Task: estimate the ML-r2SCAN+rVV10 result for Pa-3 MgSe2(100) on Fm-3m PbSe(100) (remark: this method failed a lab check).
Answer: work of separation 0.44 J/m²